# Neural-network predictions (not calculations)

Calculations on C₁₁H₁₆N₆O₆ [P1̄] with ML-r2SCAN meta-GGA yield a mean lattice thermal conductivity with one isotope of each element at 300 K by the Boltzmann equation in r2SCAN of 1.46 W/(m K).
With ML-r2SCAN meta-GGA, we obtain for Cs₂SiSnBi₂O₈ [P1̄] (temperature: 300) a mean lattice thermal conductivity with one isotope of each element at 300 K by the Boltzmann equation in r2SCAN of 0.94 W/(m K).
Calculations on rubidium tetraperoxoniobate (Rb₃Nb(O₂)₄) [I4̄2m] (at 300 K) with ML-r2SCAN meta-GGA yield an isotopically pure lattice thermal conductivity of 0.78 W/(m K).
With ML-r2SCAN+U, we obtain for Y₃ScO₈ [I4₁/amd] (at 300 K) an isotopically pure lattice thermal conductivity of 7.0 W/(m K).
Calculations on Ba2O(O2) [I41/amd] with ML-r2SCAN meta-GGA yield a mean lattice thermal conductivity with one isotope of each element at 300 K by the Boltzmann equation in r2SCAN of 1.60 W/(m K).
Calculations on BaZnS₂ [Pnma] (at 300 K) with ML-r2SCAN+rVV10 yield an isotopically pure lattice thermal conductivity of 1.48 W/(m K).
With ML-r2SCAN meta-GGA, we obtain for magnesium hexafluorosilicate (MgSiF₆) [R3̄] (at 300 K) an isotopically pure lattice thermal conductivity of 8.1 W/(m K).
Calculations on magnesium arsenate (Mg₃(AsO₄)₂) [P2₁/c] (at 300 K) with ML-r2SCAN meta-GGA yield an isotopically pure lattice thermal conductivity of 7.4 W/(m K).
Calculations on Mg₂Ta₂V₂O₉ [P2₁/c] (at 300 K) with ML-r2SCAN meta-GGA yield an isotopically pure lattice thermal conductivity of 7.0 W/(m K).
With ML-r2SCAN+rVV10, we obtain for OTe₂ [P6₃/mmc] (at 300 K) an isotopically pure lattice thermal conductivity of 3.4 W/(m K).
Calculations on MgGe₂O₅ [P1̄] (at 300 K) with ML-r2SCAN meta-GGA yield an isotopically pure lattice thermal conductivity of 8.5 W/(m K).
With ML-r2SCAN+U, we obtain for MgNi2O3 [P-3m1] (at 300 K) an isotopically pure lattice thermal conductivity of 26.5 W/(m K).
With ML-r2SCAN+U, we obtain for CaLaSbNiO₆ [Pc] (at 300 K) an isotopically pure lattice thermal conductivity of 4.2 W/(m K).
With ML-r2SCAN meta-GGA, we obtain for chalcopyrite-type LiPN₂ (at 300 K) an isotopically pure lattice thermal conductivity of 47 W/(m K).
With ML-r2SCAN+rVV10, we obtain for BaAl₂As₂ [P2₁/c] (temperature: 300) a mean lattice thermal conductivity with one isotope of each element at 300 K by the Boltzmann equation in r2SCAN of 2.75 W/(m K).
With ML-r2SCAN meta-GGA, we obtain for Y₂TaO₅ [P1̄] (at 300 K) an isotopically pure lattice thermal conductivity of 5.3 W/(m K).
Calculations on RuAsTe [P2₁/c] (at 300 K) with ML-r2SCAN meta-GGA yield an isotopically pure lattice thermal conductivity of 22.5 W/(m K).
With ML-r2SCAN meta-GGA, we obtain for TaPO5 [P212121] a mean lattice thermal conductivity with one isotope of each element at 300 K by the Boltzmann equation in r2SCAN of 3.5 W/(m K).
With ML-r2SCAN+rVV10, we obtain for CsHgS [Cmmm] (at 300 K) an isotopically pure lattice thermal conductivity of 0.67 W/(m K).
Calculations on K₂LaCeO₄ [P2/m] (at 300 K) with ML-r2SCAN+U yield an isotopically pure lattice thermal conductivity of 3.8 W/(m K).
With ML-r2SCAN meta-GGA, we obtain for PdZr₇O₁₆ [P1] (temperature: 300) a mean lattice thermal conductivity with one isotope of each element at 300 K by the Boltzmann equation in r2SCAN of 5.5 W/(m K).
Calculations on GdMoO₄Cl [C2/m] (at 300 K) with ML-r2SCAN meta-GGA yield an isotopically pure lattice thermal conductivity of 1.68 W/(m K).
With ML-r2SCAN+rVV10, we obtain for Pb₂Te₅ [C2/m] (temperature: 300) a mean lattice thermal conductivity with one isotope of each element at 300 K by the Boltzmann equation in r2SCAN of 0.69 W/(m K).
Calculations on K₄In₄Ge₁₉ [P4̄3n] (temperature: 300) with ML-r2SCAN meta-GGA yield a mean lattice thermal conductivity with one isotope of each element at 300 K by the Boltzmann equation in r2SCAN of 2.63 W/(m K).
Calculations on AsSi [P2₁/m] with ML-r2SCAN meta-GGA yield a mean lattice thermal conductivity with one isotope of each element at 300 K by the Boltzmann equation in r2SCAN of 30.7 W/(m K).
Calculations on O₅As [C2/c] (temperature: 300) with ML-r2SCAN+rVV10 yield a mean lattice thermal conductivity with one isotope of each element at 300 K by the Boltzmann equation in r2SCAN of 3.9 W/(m K).
With ML-r2SCAN meta-GGA, we obtain for SrIn2P2 [R-3m] a mean lattice thermal conductivity with one isotope of each element at 300 K by the Boltzmann equation in r2SCAN of 8.4 W/(m K).
With ML-r2SCAN meta-GGA, we obtain for Sn₃Sb₃P₂Ir₂S₆ [R3̄] a mean lattice thermal conductivity with one isotope of each element at 300 K by the Boltzmann equation in r2SCAN of 3.3 W/(m K).
Calculations on CuAlP₂Se₆ [C2/c] with ML-r2SCAN+rVV10 yield a mean lattice thermal conductivity with one isotope of each element at 300 K by the Boltzmann equation in r2SCAN of 1.50 W/(m K).
Calculations on Ba₃Li₄Cd₂Ge₆Se₉ [Pmn2₁] (at 300 K) with ML-r2SCAN+rVV10 yield an isotopically pure lattice thermal conductivity of 0.95 W/(m K).
Calculations on AsS₂ [P2₁] (at 300 K) with ML-r2SCAN+rVV10 yield an isotopically pure lattice thermal conductivity of 1.58 W/(m K).
With ML-r2SCAN meta-GGA, we obtain for Na₃AuH₄ [Pmn2₁] (at 300 K) an isotopically pure lattice thermal conductivity of 1.29 W/(m K).